Estimated by a model fitted to DFT

compound  case  functional  pairing energy for (Ga_{C}-Ge_{Si})^{-} from Ga_{C}^{-} + Ge_{Si}^{0} (positive = bound) [eV]
4H-SiC  Ga–Ge complex (Ga_{C}–Ge_{Si})  ML-estimated hybrid DFT (HSE06)  -0.07